According to ML-r²SCAN, LiSr2Cu2 (space group Cmmm) has a hyperbolic window width of 0.000 eV.
According to ML-r²SCAN, orthorhombic BiSrO3 (space group #62) has a hyperbolic window width of 0.140 eV.
According to ML-r²SCAN, triclinic Zr3PdPt2In2Al (space group #2) has a hyperbolic window width of 0.239 eV.
According to ML-r²SCAN, orthorhombic CaAg7Zn5 (space group #44) has a hyperbolic window width of 0.000 eV.
According to ML-r²SCAN, tetragonal YGa2Zn4 (space group #139) has a hyperbolic window width of 0.000 eV.
According to ML-r²SCAN, Sr2Pd3Ga4Si (space group P-4m2) has a hyperbolic window width of 0.000 eV.
According to ML-r²SCAN, TiMo2Ga2 (space group P4/mbm) has a hyperbolic window width of 0.000 eV.
According to ML-r²SCAN, Ca3Al6ZnAg2 (space group P63/m) has a hyperbolic window width of 0.000 eV.
According to ML-r2SCAN+rVV10, tetragonal Ag2MgSbSe4 (space group #82) has a hyperbolic window width of 0.059 eV.
According to ML-r²SCAN, orthorhombic La3PtRh2In2Sn (space group #38) has a hyperbolic window width of 0.000 eV.
According to ML-r²SCAN, LiFeNi (space group P42/mmc) has a hyperbolic window width of 0.000 eV.
According to ML-r²SCAN, monoclinic Sr4Ir3Ag (space group #6) has a hyperbolic window width of 0.000 eV.
At the ML-r²SCAN level, monoclinic Ti4HgGe2Te2Se3 (space group #8) shows a hyperbolic window width of 0.000 eV.
According to ML-r²SCAN, monoclinic Mg2GaNi (space group #11) has a hyperbolic window width of 0.000 eV.
According to ML-r²SCAN, orthorhombic RuPd2Al4 (space group #43) has a hyperbolic window width of 0.000 eV.
According to ML-r²SCAN, TaAuSi (space group Pnma) has a hyperbolic window width of 0.000 eV.
At the ML-r²SCAN level, monoclinic Y4TiSeO2 (space group #10) shows a hyperbolic window width of 0.000 eV.
According to ML-r²SCAN, hexagonal YAuAl (space group #189) has a hyperbolic window width of 0.000 eV.
According to ML-r²SCAN, trigonal Ba6AuAs (space group #163) has a hyperbolic window width of 0.000 eV.
At the ML-r²SCAN level, orthorhombic YMg6Ag5 (space group #65) shows a hyperbolic window width of 0.000 eV.
At the ML-r²SCAN level, BaPt6Zn2 (space group P4/mmm) shows a hyperbolic window width of 0.000 eV.
According to ML-r²SCAN, orthorhombic Sn2Ge6B5PtW6Au10 (space group #44) has a hyperbolic window width of 0.000 eV.
According to ML-r²SCAN, trigonal Tm3V4Ge4 (space group #164) has a hyperbolic window width of 0.000 eV.
According to ML-r²SCAN, orthorhombic Ca4Ni3Zn (space group #25) has a hyperbolic window width of 0.000 eV.
According to ML-r²SCAN, tetragonal MoRh6Pt (space group #123) has a hyperbolic window width of 0.000 eV.
According to ML-r²SCAN, rhombohedral LiNb6C5O2 (space group #166) has a hyperbolic window width of 0.201 eV.
At the ML-r²SCAN level, orthorhombic Ag5Zn2Al (space group #55) shows a hyperbolic window width of 0.000 eV.
At the ML-r²SCAN level, tetragonal Nb3Ga (space group #123) shows a hyperbolic window width of 0.000 eV.
According to ML-r2SCAN+rVV10, La2Rh3PtBi4 (space group P-4m2) has a hyperbolic window width of 0.000 eV.
At the ML-r²SCAN level, trigonal Sr2Au4InGa3 (space group #149) shows a hyperbolic window width of 0.000 eV.
At the ML-r²SCAN level, hexagonal Mg4Pt2GeSi (space group #187) shows a hyperbolic window width of 0.246 eV.
According to ML-r²SCAN, monoclinic Hf2IrAu (space group #11) has a hyperbolic window width of 0.000 eV.